{"formula": "cubic AlAs(110)/palmierite-type Ba₃V₂O₈(0001) junction", "xc": "ML-r2SCAN+rVV10 with HSE06 band edges", "Ev(film) - Ev(substrate) [eV]": 0.1}
{"formula": "cubic CoAl₂O₄(110)/tetragonal MgF₂(100) junction", "xc": "ML-r2SCAN+rVV10 with HSE06 band edges", "Ev(film) - Ev(substrate) [eV]": 4.6}
{"formula": "tetragonal Cu₂WS₄(001)/tetragonal CuInSe₂(101) junction", "xc": "ML-r2SCAN+rVV10 with HSE06 band edges", "Ev(film) - Ev(substrate) [eV]": -0.9}
{"formula": "rhombohedral BaNiF₆(11-20)/rhombohedral Bi₂Te₃(0001) junction", "xc": "ML-r2SCAN+rVV10 with HSE06 band edges", "Ev(film) - Ev(substrate) [eV]": -3.7}
{"formula": "trigonal Tm₂O₂S(0001)/rhombohedral Ca₂PI(10-14) junction", "xc": "ML-r2SCAN+rVV10 with HSE06 band edges", "remark": "4f levels left out", "Ev(film) - Ev(substrate) [eV]": -1.6}
{"formula": "hexagonal MoTe₂(0001)/hexagonal ZnO(0001)A junction, coincidence cell 2", "xc": "ML-r2SCAN+rVV10 with HSE06 band edges", "Ev(film) - Ev(substrate) [eV]": 0.9}
{"formula": "monoclinic Mg₃P₂O₈(011)/tetragonal Sr₃Ti₂O₇(001) junction", "xc": "ML-r2SCAN+rVV10 with HSE06 band edges", "Ev(film) - Ev(substrate) [eV]": -2.9}
{"formula": "Pmc21 AlInN2(010) [wurtzite (10-10)] on I-42d CuGaSe2(110)", "xc": "ML-r2SCAN+rVV10 with HSE06 band edges", "Ev(film) - Ev(substrate) [eV]": -1.2}
{"formula": "trigonal Se(10-10)/cubic InSb(100) junction", "xc": "ML-r2SCAN+rVV10 with HSE06 band edges", "Ev(film) - Ev(substrate) [eV]": -0.7}
{"formula": "I-43d Bi4Si3O12(110) on I41/amd BaCu2O2(001)", "xc": "ML-r2SCAN+rVV10 with HSE06 band edges", "Ev(film) - Ev(substrate) [eV]": -2.0}
{"formula": "P3121 Te(10-10) on Fm-3m LaN(100)", "xc": "ML-r2SCAN+rVV10 with HSE06 band edges", "Ev(film) - Ev(substrate) [eV]": 0.5}
{"formula": "Fd-3m Si(100) on I-4 ZnGa2Te4(001), fit 2", "xc": "ML-r2SCAN+rVV10 with HSE06 band edges", "Ev(film) - Ev(substrate) [eV]": 0.4}
{"formula": "cubic RbF(100)/chalcopyrite CuBS₂(103) junction", "xc": "ML-r2SCAN+rVV10 with HSE06 band edges", "Ev(film) - Ev(substrate) [eV]": -1.5}
{"formula": "tetragonal Cs₂HgO₂(001)/cubic CaSe(100) junction, coincidence cell 2", "xc": "ML-r2SCAN+rVV10 with HSE06 band edges", "Ev(film) - Ev(substrate) [eV]": -0.7}
{"formula": "chalcopyrite AgInTe₂(001)/rock-salt NaI(100) junction", "xc": "ML-r2SCAN+rVV10 with HSE06 band edges", "Ev(film) - Ev(substrate) [eV]": 0.7}
{"formula": "tetragonal AlInAs₂(001) [zincblende (100)]/monoclinic Bi₂In₄S₉(001) junction", "xc": "ML-r2SCAN+rVV10 with HSE06 band edges", "Ev(film) - Ev(substrate) [eV]": 1.2}
{"formula": "tetragonal MgF₂(110)/tetragonal Ca₄As₂O(001) junction, coincidence cell 2", "xc": "ML-r2SCAN+rVV10 with HSE06 band edges", "Ev(film) - Ev(substrate) [eV]": -6.6}
{"formula": "cubic Na₂Se(110)/orthorhombic Ba₂ZnAs₂(010) junction", "xc": "ML-r2SCAN+rVV10 with HSE06 band edges", "Ev(film) - Ev(substrate) [eV]": -1.9}
{"formula": "α-CdP₂(100)/hexagonal MoSe₂(0001) junction", "xc": "ML-r2SCAN+rVV10 with HSE06 band edges", "Ev(film) - Ev(substrate) [eV]": 0.4}
{"formula": "cubic SnF₃(111)/tetragonal Cu₂ZnSnSe₄(001) junction, coincidence cell 2", "xc": "ML-r2SCAN+rVV10 with HSE06 band edges", "Ev(film) - Ev(substrate) [eV]": -2.2}
{"formula": "hexagonal BeO(11-20)/cubic InP(110) junction", "xc": "ML-r2SCAN+rVV10 with HSE06 band edges", "Ev(film) - Ev(substrate) [eV]": -3.2}
{"formula": "cubic MgS(100)/cubic AlP(110) junction", "xc": "ML-r2SCAN+rVV10 with HSE06 band edges", "Ev(film) - Ev(substrate) [eV]": -1.1}
{"formula": "Fd-3m C(100) on Pnma SrCO3(101), fit 3", "xc": "ML-r2SCAN+rVV10 with HSE06 band edges", "Ev(film) - Ev(substrate) [eV]": 1.8}
{"formula": "monoclinic Ba₂Bi₂O₅(100)/cubic KZnF₃(100) junction", "xc": "ML-r2SCAN+rVV10 with HSE06 band edges", "Ev(film) - Ev(substrate) [eV]": 2.6}